Estimates, from a fitted model

For each compound: ML-estimated optical dielectric constant; ML-estimated band gap [eV]; ML-estimated Young's modulus [GPa]
Se$_{2}$SmTl is 8.0, 1.5, 57
rubidium iron chloride RbFe$_{3}$Cl$_{7}$ is 3.1, 3.3, 27.1
Bi0.6La0.4PO4 is 3.7, 4.5, 107
NaSiSN is 3.8, 4.4, 89
Mg0.1Nb1.9Pb1.83O6.39 is 5.8, 3.4, 104
scandium gallium sulfide Sc$_{3}$GaS$_{6}$ is 6.6, 2.2, 93
molybdenum bromide MoBr$_{6}$ is 6.1, 1.5, 17.1
hafnium yttrium oxide Hf$_{0.9}$Y$_{0.1}$O$_{1.9}$ is 4.4, 5.8, 239